Estimates from a network trained on simulations for real and hypothetical materials (not first-principles results).

[ML-r²SCAN] Re (P63/mmc), dilute Cu solute: solution enthalpy referenced to the pure solute element = 0.7 eV
[ML-r²SCAN] crystalline Ta3ZrN4/a-Al2O3 gate stack, with 2 interfacial O atoms per nm² (remark: a learned potential made the glass): unrelaxed interfacial separation energy per unit area = 1.7 J m-2